Surrogate-model predictions.

crystal	symmetry	system	method	remark	result
PdSn4/AlGaN2 (0001) Schottky junction	-	-	ML-DFT (r2SCAN)	-	interface energy 1.27 J/m²
NaMnNbO3	P3m1	-	ML-r2SCAN+U	-	hole mass 1.84 m_e
Rb2BaBr4	I-42d	migration of the Br vacancy, ion charge: -1, path: the easiest	ML-HSE06 on a learned potential's paths	-	migration barrier 0.31 eV
Si2Ag10Te3Pd3	C2/c	-	ML-hybrid DFT (HSE06)	-	predicted band gap 0.00 eV
Hf3Ta6In8Ga4	Pmn21	-	ML-DFT (r2SCAN)	-	predicted band gap 0.00 eV
Lu6RuO12	R-3	-	ML-DFT (r2SCAN)	-	predicted band gap 0.00 eV
MgMnAlS4 (130) surface	Imma	-	ML-r2SCAN+D4	-	surface energy 0.60 J/m2
MoN2	P63/mmc	-	ML-r2SCAN+rVV10	without LO-TO splitting	highest zone-center phonon frequency 1076 cm-1
Sr0.5Pb0.5Hf0.5Ge0.5O3/PbTiO3, strained to SrTiO3 (001)	-	-	an ML model of a dielectric-dependent hybrid + spin-orbit coupling	this method failed a lab check	hole barrier from the first layer into the second -0.34 eV
RhCo4Pd2Te12	P-31m	(0001) surface	ML-RPBE	-	adsorption energy of CH3 by RPBE 1.02 eV
GaBN2	I-42d	point defect N_B	ML-hybrid DFT (HSE06)	further charges may be stable	transition level above valence band (0/-1) 3.10 eV
V2WRu3	P4/mmm	-	ML-DFT (r2SCAN)	-	shear modulus 107 GPa
a-Al2O3–crystalline WZnC2 interface, with 4.5 O/nm² at the interface	-	-	ML-DFT (r2SCAN)	a learned potential made the glass	unrelaxed work of separation 2.26 J/m²
V8Ga3Ni6Ru6Pt7	P4/mmm	-	ML-DFT (r2SCAN)	-	plasma frequency 2.71 eV
NaSbO3/K0.5Ag0.5Ta0.75Sb0.25O3 on GdScO3(001)	-	-	an ML model of a dielectric-dependent hybrid + spin-orbit coupling	this method failed a lab check	hole barrier from the first layer into the second -0.60 eV
K2TeAsF9 (0001) surface	R-3c	from the bulk band edges	ML-DFT (r2SCAN)	-	ionization energy 6.36 eV